{"formula": "(1 0 0)-oriented cubic Ba₆TiO₈ surface", "sg": "Fm-3m, No. 225", "xc": "ML-DFT-r2SCAN", "surface energy [J/m2]": 0.4}
{"formula": "(1 1 1)-oriented cubic ScPd₂Au surface", "sg": "Fm-3m, No. 225", "xc": "ML-DFT-r2SCAN", "surface energy [J/m2]": 1.5}
{"formula": "hexagonal Eu(SH)Br", "sg": "P6₃mc, No. 186", "xc": "ML-r2SCAN+rVV10", "mean electron mass [m_e]": 0.6}
{"formula": "(0001)-oriented hexagonal Nb₃ZnC₂ surface", "sg": "P6₃/mmc, No. 194", "xc": "ML-DFT-r2SCAN", "work function [eV]": 4.4}
{"formula": "AgBr(110) (Fm-3m)/LaAlO₃(01-12) (R-3c) stack", "xc": "ML-r2SCAN+rVV10 with HSE06 band edges", "valence offset (film less substrate) [eV]": 0.8}
{"formula": "Fm-3m LiBr(100) on I-42d SiO2(001)", "xc": "ML-r2SCAN+rVV10 with HSE06 band edges", "valence offset (film less substrate) [eV]": 2.6}
{"formula": "amorphous Hf₀.₃₈Al₀.₃₃Ba₀.₂₉O₁.₅₅", "xc": "ML-r2SCAN with HSE06's shift", "remark": "a learned potential made the glass; this method failed a lab check", "predicted Tauc gap [eV]": 5.5}
{"formula": "(0 0 1)-oriented monoclinic V₃GeTe surface", "sg": "P2₁/m, No. 11", "xc": "ML-RPBE", "adsorption energy of Cl by RPBE [eV]": -1.0}
{"formula": "junction between In₀.₃₁₂₅Ga₀.₆₈₇₅As₀.₃₁₂₅Sb₀.₆₈₇₅ and In₀.₃₁₂₅Al₀.₂₅Ga₀.₄₃₇₅As (substrate: GaSb(001))", "xc": "ML-HSE06 + SOC", "remark": "this method failed a lab check", "electron barrier from the first layer into the second [eV]": -0.1}
{"formula": "monoclinic Sr₅Sb₃SF₅", "sg": "P2₁/m, No. 11", "xc": "ML-DFT-r2SCAN", "predicted band gap [eV]": 0.1}
{"formula": "tetragonal YSc₃S₄", "sg": "P4/mmm, No. 123", "xc": "ML-DFT-r2SCAN", "plasma frequency [eV]": 6.3}
{"formula": "TaNb3(PO4)6", "sg": "R3", "xc": "ML-DFT-HSE06", "electronic permittivity": 3.6}
{"formula": "monoclinic Ba₂Ra₈Sr₃Te₃O₂₆", "sg": "C2/m, No. 12", "case": "300 K", "xc": "ML-DFT-r2SCAN", "isotopically pure lattice thermal conductivity [W/(m K)]": 0.9}
{"formula": "Ba3Sr2SmSbO14", "sg": "P21/c", "xc": "ML-DFT-r2SCAN", "static permittivity": 17}
{"formula": "In(101) deposited on scheelite-structured LiYF₄(112)", "xc": "ML-r2SCAN+rVV10 with HSE06 band edges", "electron barrier [eV]": 3.6}
{"formula": "monoclinic NaCs₆In₇S₁₄", "sg": "P2₁/c, No. 14", "case": "temperature: 300", "xc": "ML-DFT-r2SCAN", "mean lattice thermal conductivity with one isotope of each element at 300 K by the Boltzmann equation in r2SCAN [W/(m K)]": 0.3}